ML-r2SCAN meta-GGA gives the Nb3Ga2/Si(100) metal-semiconductor junction an interface energy of 0.90 J/m^2.
ML-r2SCAN meta-GGA gives the Co2Si/InAs(100) metal-semiconductor junction an interface energy of 1.54 J/m^2.
ML-r2SCAN meta-GGA predicts that the TaCo2Ga/AlN(000-1) metal-semiconductor junction has an interface energy of 2.89 J/m^2.
ML-r2SCAN meta-GGA gives MgB2 on CdSe(000-1) an interface energy of -0.02 J/m^2.
ML-r2SCAN meta-GGA predicts that the CoSn2/CdTe(110) metal-semiconductor junction has an interface energy of 0.55 J/m^2.
ML-r2SCAN meta-GGA gives the CoSi/CdSe(0001) metal-semiconductor junction an interface energy of 1.81 J/m^2.
ML-r2SCAN meta-GGA gives the Rh3Se8/GaP(110) metal-semiconductor junction an interface energy of 0.64 J/m^2.
ML-r2SCAN meta-GGA gives the LaCu2/CdTe(001) metal-semiconductor junction an interface energy of -1.09 J/m^2.
ML-r2SCAN meta-GGA gives the TaPd3/N-terminated diamond(110) metal-semiconductor junction an interface energy of 5.07 J/m^2.
ML-r2SCAN meta-GGA gives the AuCu3/BAs(110) metal-semiconductor junction an interface energy of 1.42 J/m^2.
ML-r2SCAN meta-GGA predicts that the Hf2Pd/InP(110) metal-semiconductor junction has an interface energy of -0.19 J/m^2.
ML-r2SCAN meta-GGA gives the VPt/α-Ga2O3(11-20) metal-semiconductor junction an interface energy of -0.89 J/m^2.
ML-r2SCAN meta-GGA gives the PtSi/4H-SiC(0001) metal-semiconductor junction an interface energy of 1.35 J/m^2.
ML-r2SCAN meta-GGA predicts that the PtGe2/α-Ga2O3(0001) metal-semiconductor junction has an interface energy of 1.28 J/m^2.
ML-r2SCAN meta-GGA gives Gd on O-terminated diamond(001) an interface energy of -6.80 J/m^2.
ML-r2SCAN meta-GGA predicts that HfC on GaN(0001) has an interface energy of -0.36 J/m^2.
ML-r2SCAN meta-GGA gives the MoNi4/Ge(110) metal-semiconductor junction an interface energy of 0.39 J/m^2.
ML-r2SCAN meta-GGA gives RhBi2 on Si(001), with segregated O an interface energy of -0.52 J/m^2.
ML-r2SCAN meta-GGA gives YIn on GaP(110) an interface energy of -0.80 J/m^2.
ML-r2SCAN meta-GGA predicts that Cr3Ga on ZnSe(001) has an interface energy of 1.65 J/m^2.
ML-r2SCAN meta-GGA predicts that the Sc3Si5/CdTe(110) metal-semiconductor junction has an interface energy of 0.20 J/m^2.
ML-r2SCAN meta-GGA gives the Cr3Ga/Ge(110) metal-semiconductor junction an interface energy of 1.49 J/m^2.
ML-r2SCAN meta-GGA predicts that the CuSe2/SiGe(110) metal-semiconductor junction has an interface energy of 0.16 J/m^2.
ML-r2SCAN meta-GGA gives VSi2 on β-Ga2O3(100) an interface energy of 0.93 J/m^2.
ML-r2SCAN meta-GGA predicts that the Ti2AlN/ZnSe(001) metal-semiconductor junction has an interface energy of -0.95 J/m^2.
ML-r2SCAN meta-GGA predicts that the ZrOs/Si(110) metal-semiconductor junction has an interface energy of 0.65 J/m^2.
ML-r2SCAN meta-GGA predicts that the Cu/Ge(111) metal-semiconductor junction has an interface energy of 0.91 J/m^2.
ML-r2SCAN meta-GGA predicts that the CuGa2/β-Ga2O3(-201) metal-semiconductor junction has an interface energy of 0.98 J/m^2.
ML-r2SCAN meta-GGA gives the ScNi2/c-BN(110) metal-semiconductor junction an interface energy of 3.14 J/m^2.
ML-r2SCAN meta-GGA gives the TiPt8/GaAs(100) metal-semiconductor junction an interface energy of 0.20 J/m^2.
ML-r2SCAN meta-GGA predicts that the Pt3Zn/AlGaSb2(001) metal-semiconductor junction has an interface energy of -0.74 J/m^2.
ML-r2SCAN meta-GGA predicts that the PdCu/AlGaN2(0001) metal-semiconductor junction has an interface energy of 1.34 J/m^2.